These calculated values have been blurred a little, so none is exact

We ran approximate DFT-HSE06 on C on O's site next to C on O's site in monoclinic ZrO2 (P21/c) (remark: a level of C_O–C_O may be missing) and found that its binding energy (positive if they attract) (between neutral defects) is 5.39 eV. We ran approximate DFT-HSE06 on the Cu-C pair (Cu_i–C_O) in alpha-Al2O3 (remark: the host may rearrange around C_O–Cu_i(+3); a level of C_O–Cu_i may be missing) and found that its transition level above valence band (+3/+1) is 2.9 eV. We ran approximate DFT-HSE06 on the Ta-Ca pair (Ta_Hf–Ca_Hf) in monoclinic HfO2 and found that its binding energy (positive if they attract) (Ca_Hf(-2) + Ta_Hf(-1) → Ca_Hf–Ta_Hf(-3)) is 0.13 eV. We ran approximate DFT-HSE06 on the vacancy-Y pair (V_O–Y_Hf) in ordered Hf0.5Zr0.5O2 (#7) (chemically ordered alloy) and found that its binding energy (positive if they attract) (Y_Hf(-1) + v_O(0) → Y_Hf–v_O(-1)) is 0 eV. We ran approximate DFT-HSE06 on the Be-Fe pair (Be_i–Fe_Ga) in wurtzite GaN and found that its binding energy (positive if they attract) (Fe_Ga(-1) + Be_i(+2) → Fe_Ga–Be_i(+1)) is 2.29 eV. We ran approximate DFT-HSE06 on the H-B pair (H_i–B_C) in 4H-SiC (remark: at or just beyond a band edge in HSE06) and found that its transition level above valence band (+1/0) is -0.06 eV. We ran approximate DFT-HSE06 on S on C's site next to Si on C's site in C (Fd-3m) and found that its binding energy (positive if they attract) (S_C(0) + Si_C(0) → S_C–Si_C(0)) is -0.51 eV. When the Ca-Be pair (Ca_Ga–Be_Ga) in β-Ga2O3 (#12) is calculated with approximate DFT-HSE06, the binding energy (positive if they attract) (Be_Ga(0) + Ca_Ga(-1) → Be_Ga–Ca_Ga(-1)) is 0.28 eV.